Surrogate-model predictions

tetragonal FePt(101)/hexagonal Pt2Ge(10-10) junction by ML-estimated r²SCAN+rVV10 => work of separation 3.31 J/m²
Pm-3n Cr3Si(110) on P42/mnm MnO2(110) by ML-estimated r²SCAN+rVV10 (remark: this method failed a lab check: work of separation) => work of separation 3.76 J/m²
cubic LiTl(100)/orthorhombic MgSiN2(010) junction by ML-estimated r²SCAN+rVV10 (remark: this method failed a lab check: work of separation) => work of separation 1.18 J/m²
cubic TmAu(100)/hexagonal Cr2AlC(0001) junction by ML-estimated r²SCAN+rVV10 => work of separation 3.51 J/m²
cubic CoGa(110)/hexagonal Ti(10-11) junction by ML-estimated r²SCAN+rVV10 => work of separation 4.13 J/m²
cubic Mo3Ge(100)/hexagonal Ti3Se4(11-20) junction by ML-estimated r²SCAN+rVV10 => work of separation 1.81 J/m²
orthorhombic V3B4(110)/hexagonal VB2(10-12) junction by ML-estimated r²SCAN+rVV10 => work of separation 4.5 J/m²
cubic Cu3Au(111)/cubic HoMg(110) junction by ML-estimated r²SCAN+rVV10 => work of separation 2.79 J/m²